Surrogate-model predictions

ML-predicted r²SCAN+rVV10 gives the Cmcm TaB(111)/Pnma PtSi(101) interface a work of separation of 3.59 J/m².